Surrogate-model predictions for known or invented materials

We ran ML-HSE06 on tetragonal CuCsP2S6 (I4/mcm) and found that its formation energy per atom is -0.52 eV per atom.

When monoclinic SnCa3O4 (P21/c) is calculated with ML-r²SCAN, the formation energy per atom is -2.73 eV per atom.

We ran ML-r²SCAN+rVV10 on monoclinic C19H16ClRu (C2) and found that its formation energy per atom is 0.01 eV per atom.

We ran ML-r²SCAN on Sc2TiO5 (R-3m) and found that its formation energy per atom is -3.55 eV per atom.

When monoclinic TiSn2O4 (P21/c) is calculated with ML-HSE06, the formation energy per atom is -2.07 eV per atom.

When orthorhombic Pu2Cs2F7 (Cmmm) is calculated with ML-r²SCAN+U, the formation energy per atom is -3.63 eV per atom.

When La3NdO6 (R-3) is calculated with ML-HSE06, the formation energy per atom is -3.50 eV per atom.

When orthorhombic ZnSr2Ba3O2F10 (Cmce) is calculated with ML-r²SCAN, the formation energy per atom is -3.58 eV per atom.